ML estimates for possibly hypothetical materials (not calculations)

* tetragonal TiTaSi (space group I4/mmm): ML-r2SCAN meta-GGA C12 188 GPa
* orthorhombic TbIrSe (space group Pnma): ML-r2SCAN meta-GGA C33 211 GPa
* tetragonal Be3P2S8 (space group P-4n2): ML-r2SCAN meta-GGA highest piezoelectric d constant for shear deformation 2.13 pC/N
* Ta3N5(110) (pseudobrookite structure) with a Rh(001) overlayer: ML-r2SCAN+rVV10 (remark: this method failed a lab check) Young–Dupré contact angle 99 deg
* Ir8Os5Rh12 (space group I4/m): ML-r2SCAN meta-GGA Im ε_inter at ħω = 0.5 eV 219
* orthorhombic K3CoI5 (space group Pma2): ML-r2SCAN+U+rVV10 Weiss temperature θW -7 K
* trigonal Ce5BTe4 (space group P-3m1): ML-r2SCAN+rVV10 calculated density 6.61 g/cm^3
* monoclinic Sr3LaAs2P2Pt4 (space group P2/c): ML-r2SCAN meta-GGA lightness (L*) 70.0